Properties predicted by machine learning for materials that may not exist (not calculations)

ML-r2SCAN+rVV10 predicts that orthorhombic Si<sub>5</sub>Se<sub>2</sub>S<sub>8</sub> (space group Ibam) has a predicted bandgap of 2.58 eV.
ML-r²SCAN predicts that Ni14AuGa (space group P4/nmm) has an intraband plasma frequency of 5.10 eV.
ML-r2SCAN with hybrid band edges gives 4H-SiC covered by a-Si<sub>0.7</sub>Ga<sub>0.3</sub>O<sub>1.13</sub>N<sub>0.48</sub> (remark: a learned potential made the glass; this method failed a lab check) a ΔE<sub>c</sub> (Si<sub>0.7</sub>Ga<sub>0.3</sub>O<sub>1.13</sub>N<sub>0.48</sub> relative to 4H-SiC) of 1.23 eV.
ML-r2SCAN+rVV10 gives W (110) in contact with Nb<sub>2</sub>C (01−12) (anti-CdI2 type) (remark: this method failed a lab check) an ideal work of separation of 4.27 J m-2.
ML-r2SCAN+rVV10 gives monoclinic PaLiK<sub>2</sub>S<sub>4</sub> (space group P2/m) an elastic shear modulus of 21.3 GPa.
ML-r2SCAN+rVV10 predicts that amorphous Sn–Zn–O (29.8 at.% Sn, 5.3 at.% Zn and 64.9 at.% O) (remark: a learned potential made the glass) has an elastic modulus of 125 GPa.
ML-r2SCAN with HSE06 band edges predicts that F on O's site in Ag3NSeO3 (space group R3c) (remark: further charges may be stable) has a transition level ε(+/0) measured from the VBM of 0.97 eV.
ML-r²SCAN predicts that amorphous GeAsS (atomic ratio Ge:As:S = 15:48:37) (remark: a learned potential made the glass) has a static dielectric constant of 10.7.
ML-r2SCAN+rVV10 predicts that amorphous SiSe (atomic ratio Si:Se = 7:93) (remark: a learned potential made the glass) has an elastic modulus of 11.4 GPa.
an ML model of a learned potential predicts that amorphous Si65Y29Ti6 oxide has a ρ<sub>mass</sub> of 3.13 g/cc.
ML-r2SCAN+rVV10 predicts that monolayer TiS3 on PtTe has an unrelaxed work of separation W<sub>sep</sub> of 0.34 J m-2.
ML-r2SCAN+rVV10 with HSE06 band edges predicts that the orthorhombic ZrSi<sub>2</sub> (010)/rhombohedral FeBO<sub>3</sub> (10-14) contact (remark: this method failed a lab check) has an electron injection barrier of 1.02 eV.
ML-r²SCAN gives Ir in dilute solid solution in tetragonal lead (Pb) (space group I4<sub>1</sub>/amd) an enthalpy of dissolution of the solute from its elemental form of 1.14 eV.
ML-r²SCAN predicts that trigonal SnMnCr<sub>3</sub>V (space group P3m1) has a compression modulus of 93 GPa.
ML-r²SCAN gives rhombohedral AgMg<sub>4</sub> (space group R-3m) a predicted bandgap of 0.00 eV.
ML-r²SCAN gives a tetragonal PdZn<sub>2</sub>O<sub>4</sub>(110) slab (space group P4<sub>1</sub>22) an ionization energy of 5.90 eV.
an ML model of a dielectric-dependent hybrid with spin–orbit coupling gives the junction between β-Al<sub>1.25</sub>In<sub>0.5</sub>Ga<sub>0.25</sub>O<sub>3</sub> and β-(Al<sub>0.25</sub>Ga<sub>0.75</sub>)<sub>2</sub>O<sub>3</sub> on a (010) β-Al<sub>1.5</sub>In<sub>0.25</sub>Ga<sub>0.25</sub>O<sub>3</sub> substrate (remark: this method failed a lab check) a conduction-band offset (β-Al<sub>0.5</sub>Ga<sub>1.5</sub>O<sub>3</sub> minus β-Al<sub>1.25</sub>In<sub>0.5</sub>Ga<sub>0.25</sub>O<sub>3</sub>) of 0.17 eV.
ML-r²SCAN gives tetragonal Co<sub>26</sub>Sc<sub>12</sub>Ge<sub>23</sub> (space group I4/mmm) an elastic shear modulus of 92 GPa.
ML-r²SCAN gives Ca7TaRhO5F2 (space group P1) an E<sub>form</sub> of -2.79 eV/atom.
ML-r2SCAN+rVV10 predicts that monoclinic Bi₂PdRhSr (space group P2₁/m) has a predicted bandgap of 0.00 eV.
an ML model of a dielectric-dependent hybrid with spin–orbit coupling predicts that Ba0.5Pb0.5HfO3/Ba0.5Pb0.5ZrO3 on BaSn0.25Ge0.75O3(001) (remark: this method failed a lab check) has a conduction-band offset (Ba<sub>0.5</sub>Pb<sub>0.5</sub>ZrO<sub>3</sub> minus Ba<sub>0.5</sub>Pb<sub>0.5</sub>HfO<sub>3</sub>) of 0.13 eV.
ML-r2SCAN+rVV10 with HSE06 band edges predicts that single-layer WSSe (Se side down) supported on TaC (100) (remark: this method failed a lab check) has an electron injection barrier of 0.45 eV.
an ML model of an optimally tuned hybrid with spin-orbit coupling gives orthorhombic AlBeAsSe (space group Pca2<sub>1</sub>) a predicted bandgap of 3.27 eV.
ML-r2SCAN+rVV10 with HSE06 band edges predicts that phosphorus incorporated on the tin sublattice in orthorhombic SnRaS<sub>3</sub> (space group Pnma) (remark: further charges may be stable) has a transition level ε(+/0) measured from the VBM of 1.33 eV.